# Approximate values from a learned model for materials that may not exist

Sc10Si8O3 (P6/mmm) by ML-r²SCAN => shear modulus 86 GPa
Rb3V2Br9 (#194) by ML-r2SCAN+U+rVV10 => conduction-band effective mass 7.4 m₀
V(110)/1L-BiOBr junction by ML-r2SCAN+rVV10 with HSE06 band edges (remark: this method failed a lab check) => electron Schottky barrier -0.59 eV
Zr6Co2Al (#71) by ML-PBEsol with spin–orbit coupling => ρ(300 K) 195 micro-ohm cm
amorphous Sb62Zn27W11 oxide by ML-r2SCAN with HSE06's shift (remark: a learned potential made the glass; this method failed a lab check) => estimated Tauc gap 3.24 eV
Ba2CeMnV3O11 (#14) by ML-r²SCAN => isotopically pure average lattice thermal conductivity at 300 K (r2SCAN, BTE) 1.79 W/(m·K)
In4SnSe2S6(100) (#8), from the bulk band edges by ML-HSE => ionisation energy 6.72 eV
N in Ir at 400 K by ML-r²SCAN => grain-boundary segregation free energy ΔG_seg -1.25 eV
VMnFeSi (F-43m), at 300 K by ML-r²SCAN => k_L (no isotope scattering) 65 W/(m·K)
LuIr3H (#221) by ML-r²SCAN => estimated electronic band gap 0.00 eV
β-Ga2O3/β-(AlxGa1−x)2O3 (x = 0.75) heterostructure on β-Al0.5In0.25Ga1.25O3(010) by an ML model of a dielectric-dependent hybrid with spin–orbit coupling (remark: this method failed a lab check) => conduction-band edge of β-Al1.5Ga0.5O3 above that of β-Ga2O3 1.44 eV
Ag3In contact to 4H-SiC(0001) by ML-r2SCAN with HSE06 band edges (remark: this method failed a lab check) => electron Schottky barrier 1.47 eV